A dilute Sc solute in Cu [Fm-3m] was studied in ML-r²SCAN, where its heat of solution from its element equals 0.03 eV.

Within ML-r2SCAN+U, Fe2NiZrO6 [P4/mmm] is found to have a predicted band gap of 1.82 eV.

La2BiHf2SbO2NH [Pmm2, orthorhombic] was studied in ML-r²SCAN, where its shear modulus equals 44.9 GPa.

VSn8N7O4 [Cc, monoclinic] was studied in ML-r²SCAN, where its shear modulus equals 32.2 GPa.

Within ML-r²SCAN, K4ZrTe4 [P21/c] (at 300 K) is found to have an isotopically pure lattice thermal conductivity of 0.316 W/(m K).

Within ML-r²SCAN, Nb4PtC3 [P63/mmc] is found to have a shear modulus of 118 GPa.

the HfNb36Zn2In9Pt4(210) surface [Pmm2, orthorhombic] was studied in ML-r²SCAN, where its work function equals 4.05 eV.

SrCaCdAs2 [R-3m, rhombohedral] was studied in ML-r²SCAN, where its electronic permittivity by r2SCAN equals 9.2.

the CaPdGaSn(01-12) surface [R3m, rhombohedral] was studied in ML-BEEF-vdW, on RPBE's structures, where its adsorption energy of OH by BEEF-vdW equals -1.35 eV.

a MgCl2(0001)/Ba2SnO4(001) junction was studied in ML-r2SCAN+rVV10 with HSE06 band edges, where its valence offset (film less substrate) equals -4.12 eV.

Within ML-r2SCAN+rVV10 with HSE06 band edges, BeSe(110) covered by IrO2(100) (remark: this method failed a lab check) is found to have an electron barrier of 2.43 eV.

Within ML-HSE, Bi3SiO7 [P-1, triclinic] is found to have a hole mass of 2.55 m_e.